Surrogate-model predictions

Compound & Functional & Remark & Work of separation [J/m²] \\
\hline
rhombohedral KYS2(10-14) on tetragonal BaTiO3(110) & ML-r2SCAN+rVV10 & - & 1.12 \\
L-Mg2NF(101) on wolframite-type ZnWO4(111) & ML-r2SCAN+rVV10 & - & 0.78 \\
rhombohedral TlBiTe2(0001) on tetragonal Nd2O2Te(103) & ML-r2SCAN+rVV10 & - & 0.37 \\
hexagonal Zr5Si3(10-10) on cubic RbAu(110) & ML-r2SCAN+rVV10 & this method failed a lab check: work of separation & 1.62 \\
hexagonal CrSb(10-10) on cubic KZnF3(110) & ML-r2SCAN+rVV10 & this method failed a lab check: work of separation & 0.71 \\
tetragonal TiAlN2(110) [rock salt (100)] on rhombohedral PdCoO2(0001) & ML-r2SCAN+rVV10 & - & 4.16 \\
monoclinic MoO2(10-1) on orthorhombic IrGe(011) & ML-r2SCAN+rVV10 & - & 0.95 \\
Fm-3m Al(111) on Fm-3m Na2Te(111) & ML-r2SCAN+rVV10 & this method failed a lab check: work of separation & 0.34 \\
Pm-3m Ni3Si(100) on Fm-3m AgCl(100) & ML-r2SCAN+rVV10 & this method failed a lab check: work of separation & 1.71 \\
orthorhombic KO(010) on tetragonal CdZnTe2(100) [zincblende (110)] & ML-r2SCAN+rVV10 & - & 0.32 \\
orthorhombic perovskite SrNbO3(010) on tetragonal BaHfN2(001) & ML-r2SCAN+rVV10 & this method failed a lab check: work of separation & 3.21 \\
Cmcm VB(010) on Pmmn CuTe(001) & ML-r2SCAN+rVV10 & - & 2.25 \\
monoclinic MoO2(010) on α-Li2O(111) & ML-r2SCAN+rVV10 & this method failed a lab check: work of separation & 0.55 \\
D03 LaMg3(110) on B2 HoHg(110) & ML-r2SCAN+rVV10 & - & 2.02 \\
Cmc21 Gd3GaO6(110) on C2/c SrSiO3(100) & ML-r2SCAN+rVV10 & - & 1.43 \\
hexagonal SrPd5(10-10) on hexagonal PrBr3(10-10) & ML-r2SCAN+rVV10 & this method failed a lab check: work of separation & 0.67 \\
Fm-3m ErSb(100) on P21/m HfTe3(001) & ML-r2SCAN+rVV10 & - & 0.53 \\
monoclinic Ir4Si5(100) on hexagonal PtSn(10-10) & ML-r2SCAN+rVV10 & - & 1.94 \\
Cu(001) on BaSO4(100) (baryte structure) & ML-r2SCAN+rVV10 & this method failed a lab check: a work of adhesion's change between two substrates & 0.59 \\
L12 ScRh3(110) on rhombohedral KLaTe2(10-14) & ML-r2SCAN+rVV10 & this method failed a lab check: work of separation & 1.65 \\
WC-type ZrTe(10-10) on orthorhombic Ru5Si3(100) & ML-r2SCAN+rVV10 & - & 2.04 \\
cubic RbF(100) on chalcopyrite MgGeP2(001) & ML-r2SCAN+rVV10 & - & 0.22 \\
hexagonal WSe2(0001) on hexagonal ScAl3C3(10-12) & ML-r2SCAN+rVV10 & - & 0.7 \\
film of TiN(001) on NbB(111) (CrB type) & ML-r2SCAN+rVV10 & this method has passed no lab check, and failed one on pairs that react & 2.48 \\
Pnma SrZrO3(101) on Fm-3m NaCl(100) & ML-r2SCAN+rVV10 & - & 1.1 \\
cubic HfC(100) on cubic GaN(100) & ML-r2SCAN+rVV10 & this method failed a lab check: work of separation & 3.22 \\
tetragonal Pt2Si(112) on orthorhombic CrB(010) & ML-r2SCAN+rVV10 & - & 3.71 \\
R32 Ni3S2(10-11) on Pnma Ir3Si4(100) & ML-r2SCAN+rVV10 & - & 2.05 \\
orthorhombic Ag3Sn(100) on rhombohedral NdAlO3(0001) & ML-r2SCAN+rVV10 & this method failed a lab check: work of separation & 0.64 \\
NaCl-type InTe(111) on hexagonal Pt2B(0001) & ML-r2SCAN+rVV10 & - & 2.26 \\
film of Fe(110) on TiSi2(111) (C49 structure) & ML-r2SCAN+rVV10 & this method has passed no lab check, and failed one on pairs that react & 4 \\
hexagonal NdGa2(0001) on tetragonal Pd4Se(001) & ML-r2SCAN+rVV10 & - & 3.85 \\